Machine-learning estimates, not calculations

1. Hf$_5$Ge$_3$(0001)/LaH$_2$(111) junction: ML-estimated r²SCAN+rVV10 work of separation 1.81 J/m^2
2. rock salt-structured HfN(110)–Pt$_3$Sn(111) interface: ML-estimated r²SCAN+rVV10 (remark: this method has passed no lab check, and failed one on pairs that react) work of separation 3.9 J/m^2
3. Cu(100)/CaCrO$_4$(101) junction: ML-estimated r²SCAN+rVV10 (remark: this method failed a lab check: work of separation) work of separation 0.83 J/m^2
4. Nb$_2$Se$_9$(010)/TlF(100) junction: ML-estimated r²SCAN+rVV10 work of separation 0.21 J/m^2